Properties predicted by machine learning for materials that may not exist (not calculations):

ML-DFT (r2SCAN) run on La solute in Pd at 750 K finished: free energy of segregation to grain boundaries = -0.9 eV
ML-DFT (r2SCAN) run on Zr solute in Mo at 600 K finished: free energy of segregation to grain boundaries = -0.6 eV
ML-DFT (r2SCAN) run on Re in Pt at 650 K finished: free energy of segregation to grain boundaries = 0.0 eV
ML-DFT (r2SCAN) run on Bi in Ti at 450 K finished: free energy of segregation to grain boundaries = -0.4 eV
ML-DFT (r2SCAN) run on In in Al at 400 K finished: free energy of segregation to grain boundaries = -0.5 eV
ML-DFT (r2SCAN) run on Ti solute in Pt at 850 K finished: free energy of segregation to grain boundaries = 0.0 eV
ML-DFT (r2SCAN) run on Bi in Ag at 450 K finished: free energy of segregation to grain boundaries = -0.4 eV
ML-DFT (r2SCAN) run on C solute in Pd at 800 K finished: free energy of segregation to grain boundaries = -0.2 eV
ML-DFT (r2SCAN) run on Pb solute in Au at 700 K finished: free energy of segregation to grain boundaries = -0.5 eV
ML-DFT (r2SCAN) run on O solute in Al at 800 K finished: free energy of segregation to grain boundaries = -0.3 eV
ML-DFT (r2SCAN) run on Zn solute in Pd at 550 K finished: free energy of segregation to grain boundaries = -0.1 eV
ML-DFT (r2SCAN) run on Se solute in Au at 500 K finished: free energy of segregation to grain boundaries = -0.5 eV
ML-DFT (r2SCAN) run on Se solute in Ni at 800 K finished: free energy of segregation to grain boundaries = -0.9 eV
ML-DFT (r2SCAN) run on S solute in Pd at 500 K finished: free energy of segregation to grain boundaries = -1.1 eV
ML-DFT (r2SCAN) run on Mg solute in Ta at 450 K finished: free energy of segregation to grain boundaries = -0.6 eV
ML-DFT (r2SCAN) run on K solute in Ta at 900 K finished: free energy of segregation to grain boundaries = -1.7 eV
ML-DFT (r2SCAN) run on I solute in Ni at 600 K finished: free energy of segregation to grain boundaries = -1.3 eV
ML-DFT (r2SCAN) run on Ir in Pd at 900 K finished: free energy of segregation to grain boundaries = -0.1 eV
ML-DFT (r2SCAN) run on Li solute in Ag at 400 K finished: free energy of segregation to grain boundaries = -0.1 eV
ML-DFT (r2SCAN) run on Sn solute in Ti at 750 K finished: free energy of segregation to grain boundaries = -0.2 eV
ML-DFT (r2SCAN) run on Sn solute in Cu at 450 K finished: free energy of segregation to grain boundaries = -0.6 eV
ML-DFT (r2SCAN) run on Cd solute in Al at 400 K finished: free energy of segregation to grain boundaries = -0.4 eV
ML-DFT (r2SCAN) run on Pd in Au at 600 K finished: free energy of segregation to grain boundaries = -0.1 eV
ML-DFT (r2SCAN) run on Ba solute in W at 400 K finished: free energy of segregation to grain boundaries = -3.1 eV
ML-DFT (r2SCAN) run on I solute in Cu at 400 K finished: free energy of segregation to grain boundaries = -1.3 eV
ML-DFT (r2SCAN) run on Nb solute in Au at 900 K finished: free energy of segregation to grain boundaries = -0.2 eV
ML-DFT (r2SCAN) run on Ti solute in Ir at 800 K finished: free energy of segregation to grain boundaries = -0.2 eV
ML-DFT (r2SCAN) run on Zr solute in Pt at 700 K finished: free energy of segregation to grain boundaries = -0.2 eV
ML-DFT (r2SCAN) run on Y in Au at 800 K finished: free energy of segregation to grain boundaries = -0.4 eV
ML-DFT (r2SCAN) run on Mn solute in Cu at 800 K finished: free energy of segregation to grain boundaries = -0.2 eV
ML-DFT (r2SCAN) run on Sb solute in Cu at 750 K finished: free energy of segregation to grain boundaries = -0.7 eV
ML-DFT (r2SCAN) run on H in an hcp Co matrix (T = 800 K) finished: free energy of segregation to grain boundaries = -0.2 eV